Within ML-r2SCAN+rVV10, amorphous Zr–Ti–Hf–O (30 at.% Zr, 2.3 at.% Ti, 1 at.% Hf and 66.7 at.% O) (remark: a learned potential made the glass) is found to have a dens. of 5.56 g/cm^3.

Within an ML model of an optimally tuned hybrid, Mn(OH)Cl in Pnma is found to have an estimated band gap of 5.90 eV.

Sb vacancy in CaMn2Sb2 in P-3m1 was studied in ML-DD-RSH-CAM (remark: further charges may be stable), where its (+1/0) defect level above the top of the valence band equals 0.67 eV.

an AlO2H(100)/KBiS2(10-14) heterostructure was studied in ML-r2SCAN+rVV10 with HSE06 band edges, where its VBO (AlO2H − KBiS2) equals -2.67 eV.